# Approximate values from a learned model for materials that may not exist (not simulated directly)

With ML-r²SCAN, we obtain for W3Ti32N36(1 0 0) surface in Pbca a work function of 3.2 eV. With ML-rev-vdW-DF2, we obtain for BaSeO3 (barium selenite) in P21/m an estimated band gap E_g of 3.7 eV. With ML-HSE, we obtain for Ba4As2O(0 0 1) surface in I4/mmm (from the bulk band edges) an E_vac − E_VBM of 3.4 eV. With ML-r²SCAN, we obtain for the (0001) surface plane of CaGe2 (calcium digermanide) in P-3m1 a work function of 2.4 eV. Calculations on NeBa3Bi3S7F9 in P-1 with ML-r2SCAN+rVV10 yield an effective mass of electrons of 1.8 m0. Calculations on a Re contact to α-Ga2O3 (0001) with ML-r2SCAN with HSE06 band edges (remark: this method failed a lab check) yield an n-type Schottky barrier height of 0.8 eV. Calculations on CoFrO2(0 0 1) surface in Cmcm (from the bulk band edges) with ML-HSE yield an E_vac − E_VBM of 4.9 eV. Calculations on amorphous Ta0.6Si0.4O2.3 on monolayer WSe2 with ML-r2SCAN with hybrid band edges (remark: a learned potential made the glass; this method failed a lab check) yield a CBO (Ta0.6Si0.4O2.3 relative to WSe2) of 0.4 eV. Calculations on migration of the Hf vacancy in ZrHfCa2N4 in P2/m (ion charge: 3, path: the easiest) with ML-r2SCAN on a learned potential's paths yield a diffusion barrier of 3.3 eV. With ML-HSE06+SOC, we obtain for GaSb/In0.25Al0.5Ga0.25As0.1875Sb0.8125 grown on InP(001) (remark: this method failed a lab check) a barrier height for holes going from GaSb to In0.25Al0.5Ga0.25As0.1875Sb0.8125 of 0.3 eV. Calculations on AuAl31As31I in R3m with ML-r2SCAN and HSE06 yield an electronic dielectric constant of 8. With ML-r²SCAN, we obtain for NiPt3Sr in Pm-3m a compression modulus of 146 GPa.